| Formula | Symmetry | Functional | Result |
|---|---|---|---|
| Sr$_5$Ta$_3$S | I4/mcm, #140 | ML-r2SCAN+rVV10 | net moment 0.003 μB/atom |
| Fm-3m Li3Sb(111) on I41/a SrAu2O4(112), fit 2 | - | ML-r2SCAN+rVV10 with HSE06 band edges | conduction offset (film less substrate) 0.04 eV |
| In$_3$Ga$_3$Pd$_{24}$Se$_2$ | P4/mmm, #123 | ML-r2SCAN meta-GGA | states at Fermi level with spin-orbit coupling 0.68 per eV per atom |
| Li4Ni3V3O7(TeO6)(TeO3) | Cm | ML-r2SCAN+U | magnetisation 0.068 T |